Approximate values: calculated results with some random noise added.

Property: electron barrier from the first layer into the second; system: the InSb–In0.875Al0.125Sb heterointerface (substrate: InSb(110)); approximate HSE06 + spin-orbit coupling value: about 0.12 eV.
Using approximate r2SCAN+rVV10 with HSE06 band edges, we find that the hole barrier for orthorhombic PdSi (101) deposited on tetragonal InGaAs2 (112) [zincblende (110)] (remark: this method failed a lab check: a barrier's change between two metals on one substrate) is about 0.25 eV.
Approximate HSE06 + spin-orbit coupling | In0.25Al0.625Ga0.125Sb/AlSb on In0.125Ga0.875Sb(110) | electron barrier from the first layer into the second | about 0.19 eV
Q: What is the approximate r²SCAN segregation energy (from the interior of Si) for In in place of Ge or Si at the interface of Si0.75Ge0.25 on Si(001) (0.84×10¹⁴ per cm²) (remark: the alloy is an ordered stand-in)? A: about -0.04 eV.
We report the approximate dielectric-dependent hybrid + spin-orbit coupling hole barrier from the first layer into the second for β-Al0.75Ga1.25O3/β-Al1.5In0.5O3 on β-Al0.75Ga1.25O3(001) (remark: this method failed a lab check: barrier for holes) as about -0.14 eV.
For the Ti-As pair (Ti_Si–As_Si) in 4H-carborundum, approximate HSE gives the transition level below conduction band (+1/0) as about 0.81 eV.
The approximate HSE prediction for the segregation energy (from the interior of Si) of GaP on Si(001) with Se incorporated on Si sites at the interface (1.69×10¹⁴ atoms/cm²) is about -0.1 eV.
With approximate HSE, the top of the highest hop in which the guest moves for vacancy-mediated F diffusion on the O sublattice in α-quartz germanium oxide (triply positive) (remark: The guest and the vacancy have formal charges of one sign, so they may repel, and be kept together only by the definition; In r2SCAN a form with the empty site further from the guest, or the host further rearranged, lies up to 0.2 eV below the lowest compact form) is about 2.5 eV.
The transition level above valence band (+1/0) that approximate PBE0 assigns to Al on Si's site in ZrSiO4 (I41/amd) is 0.5 eV.
Within approximate r²SCAN, the top of the highest hop in which the guest moves for vacancy-mediated Hf diffusion on the Ga sublattice in wurtzite gallium mononitride (doubly negative) comes to 2.02 eV.
Method: approximate PBE0; property: transition level above valence band (+1/0); structure: the F-Cu pair (F_O–Cu_Zn) in wurtzite zinc monoxide (P63mc); value: about 2.75 eV.
With approximate r2SCAN with HSE06 band edges, the hole barrier for the Y3Al/a-HfO2 interface (remark: a learned potential made the glass; doubtful) is 4.4 eV.
Evaluating the migration barrier (in all three dimensions) for K migration by the interstitial mechanism in Y3Al5O12 (Ia-3d, garnet, charge +1) (remark: 1 of the search's elastic bands or relaxations gave no result, which could hide a lower path) with approximate r²SCAN gives about 0.86 eV.
Turning to Na in an interfacial interstitial site of the Si0.5Ge0.5/Ge(001) heterostructure (0.78×10¹⁴ atoms/cm²) (remark: the alloy is an ordered stand-in), the approximate r²SCAN segregation energy (from the interior of Ge) amounts to -0.09 eV.
Based on approximate r²SCAN, the migration barrier (within the (0 0 1) plane) for vacancy-mediated Ti diffusion on the La sublattice in hexagonal lanthanum(III) oxide (doubly negative) is estimated at 1.52 eV.
